Output of a DFT surrogate for materials that may not exist

Calculations on Hf₁₆SbTe₇S₁₆ (space group P4₂mc) with ML-DFT (r2SCAN) yield a highest plasma frequency of 3.13 eV.
With ML-DFT (r2SCAN), we obtain for Ag₅Au₂In (space group Pbam) a highest plasma frequency of 7.43 eV.
Calculations on Y₆NiS₄ (space group Cmcm) with ML-DFT (r2SCAN) yield a highest plasma frequency of 3.00 eV.
With ML-DFT (r2SCAN), we obtain for Ta₄V₃Mn (space group Pmmm) a highest plasma frequency of 5.20 eV.
Calculations on Dy3SnAs2 (space group Immm) with ML-r2SCAN+rVV10 yield a highest plasma frequency of 3.96 eV.
Calculations on Sc2CuPd2RhAu16 (space group P4/mmm) with ML-DFT (r2SCAN) yield a highest plasma frequency of 5.06 eV.
Calculations on Cr₂MoRh₉ (space group P4/mmm) with ML-DFT (r2SCAN) yield a highest plasma frequency of 5.74 eV.
Calculations on Ca₂Pd₄AuGa₃ (space group P4̄m2) with ML-DFT (r2SCAN) yield a highest plasma frequency of 4.91 eV.